These calculated values have been blurred a little, so none is exact.

Note that the approximate DFT-r2SCAN 3D migration barrier for migration of the Ca_Al–Vac_Al pair in zinc-blende aluminum arsenide (-4 charge state) (remark: The guest and the vacancy have formal charges of one sign, so they may repel, and be kept together only by the definition; In r2SCAN a form with the empty site further from the guest, or the host further rearranged, lies up to 0.1 eV below the lowest compact form; The r2SCAN search in 216 sites also met a path whose top is at only about 1.5 eV) is 2.27 eV.
Approximate DFT-HSE06 puts the Eb (neutral pair from neutral constituents, > 0 is attractive) for C_N-Al_B in h-boron nitride (No. 194) at about -0.11 eV.
System: LaNi₃/InP(001) (remark: this method failed its lab check); functional: approximate r²SCAN with HSE06 band edges; p-type Schottky barrier height: about 1.40 eV.
Within approximate DFT-r2SCAN, the unrelaxed W_sep for crystalline NbAlC₂/a-ZrO₂, with 7 O/nm² at the interface (remark: a learned potential made the glass) comes to 3.6 J/m^2.
The approximate r²SCAN+rVV10 with HSE06 band edges prediction for the conduction band offset (Nd₂O₂Se relative to CdSiAs₂) of the trigonal Nd₂O₂Se(011̄1)/tetragonal CdSiAs₂(110) heterojunction (remark: 4f levels left out) is 0.72 eV.
The approximate r²SCAN (VASP, relaxed) value of the electron barrier height shift for In_Si at the a-Ti₀.₅₀Si₀.₅₀/Si contact (sample 9, plane 1, site 2, neighbours: 5 Ti, 2 Si) is about 0.05 eV.
The Eb (neutral pair from neutral constituents, > 0 is attractive) obtained with approximate DFT-HSE06 for Y_Zr-Nb_Zr in monoclinic zirconia is 3.63 eV.
The p-type Schottky barrier height that approximate r²SCAN with HSE06 band edges assigns to TaPt₂/ZnO(101̄0) (remark: this method failed its lab check) is about 3.0 eV.
Next is interstitial O in HfO2 (Pca21), where approximate DFT-HSE06 puts the metastable (0/-1) thermodynamic transition level below the conduction band edge at 3.13 eV.
The table lists the approximate DFT-HSE06 3D migration barrier for migration of the Fe_Ga–Vac_Ga pair in zinc-blende gallium arsenide (-3 charge state, unpaired electrons: 5) as 1.9 eV.
[approximate r²SCAN (Ansatz, relaxing)] The E_seg per defect for a Σ5(310) Cu GB with N_i at site 1 is -0.50 eV.
For a GeH/SnS heterobilayer, we find the approximate r²SCAN+rVV10 with HSE06 band edges conduction band offset (GeH relative to SnS) to be about -0.37 eV.
Property: Eb (Cu_Ga⁻¹ + Ga_As⁻¹ -> (Cu_Ga–Ga_As)⁻², > 0 is attractive); system: Ga_As-Cu_Ga in ZB gallium arsenide (remark: Cu_Ga–Ga_As can rearrange into a lower defect); approximate DFT-HSE06 value: about 1.16 eV.
The approximate r²SCAN+rVV10 with HSE06 band edges result for the n-type Schottky barrier height of orthorhombic VB(010) deposited on rhombohedral SrNiF₆(112̄0) (remark: this method failed a lab check: a barrier's change between two metals on one substrate) is 0.4 eV.
Property: migration barrier Em in the [0 0 1] direction; system: migration of the Fe interstitial in β-silicon nitride (neutral, unpaired electrons: 2); approximate DFT-r2SCAN value: 0.32 eV.
